Surrogate-model predictions

- θ-Al2O3, interstitial Ge atom carrying total charge +2: estimated HSE06 diffusion barrier 0.87 eV
- monoclinic zirconia, interstitial vanadium diffusion, 3+ charge state: ML-DFT (r2SCAN) migration barrier 2.31 eV
- HfO2, interstitial N atom [-1], polar orthorhombic: ML-estimated HSE06 rate-limiting migration barrier 1.01 eV
- ZrSiO4, interstitial Lu atom in the +3 charge state, zircon-type: ML-predicted r2SCAN energy barrier for diffusion (excluding formation) 0.9 eV
- SiC, 0 state of the Sn_Si-V_Si pair, 3C: ML-estimated r2SCAN migration energy 5.66 eV